a-W₁₉Zr₁₅Si₃₅C₃₁ (at.%, ρ = 2.329 g/cm³); ML-r²SCAN+rVV10 (remark: a learned potential made the glass); modulus of elasticity: 182 GPa
amorphous Mg₅₃Ni₃₂Y₁₅ alloy (at.%); ML-r2SCAN meta-GGA (remark: a learned potential made the glass; the modulus is about 15% above a fully relaxed glass's); modulus of elasticity: 55 GPa
amorphous Al50Zr50 oxynitride with 30% N; ML-r²SCAN+rVV10 (remark: a learned potential made the glass); modulus of elasticity: 154 GPa
amorphous In65Zn23Ga12 oxide; ML-r²SCAN+rVV10 (remark: a learned potential made the glass); modulus of elasticity: 106 GPa